compound & space group & method & remark & result \\
\hline
Zn15Pd3Se13S3 & R3m & ML-r2SCAN+rVV10 & - & predicted energy band gap 0.00 eV \\
single-layer WSSe (S side down)/Cu(100) interface & - & ML-r2SCAN+rVV10 with HSE06 band edges & this method failed a lab check & barrier height Φ$_{Bn}$ 0.50 eV \\
AsBa$_2$Th & No. 62 & ML-HSE06 & - & predicted energy band gap 0.00 eV \\
interface between TiGa$_{3}$ and GaN(0001) & - & ML-r2SCAN & - & interface energy 0.66 J/m² \\